Properties predicted by machine learning for known or invented materials

## HfTcIrRuO8 (space group P-1)
ML-DFT (r2SCAN) results
shear modulus of elasticity: 101 GPa

## P63/mmc C (0001) grown on R3c BiFeO3 (11-20)
ML-r2SCAN+rVV10 results
remark: this method failed a lab check
work of separation: 0.3 J m-2

## R-3m SrCN2(01-12) on F-43m MgSe(110)
ML-r2SCAN+rVV10 with HSE06 band edges results
VBO (film − the substrate): -0.4 eV

## Sc8ZnBi (space group P4mm)
ML-vdW-DF-cx results
predicted electronic band gap: 0.0 eV

## Al3Cr6Si3N13 (space group P-3m1)
ML-r2SCAN+rVV10 results
electron effective mass m*: 1.8 m_e

## Sr5La15Au8C8 (space group F222)
ML-DFT (r2SCAN) results
shear modulus of elasticity: 20 GPa

## BaSr3Te4O14 (space group P-1), at 300 K
ML-r2SCAN+U results
κ_L (isotopically pure): 1.6 W/m·K

## SrTiWO6 (space group P312)
ML-DFT (r2SCAN) results
heat of formation: -3.0 eV per atom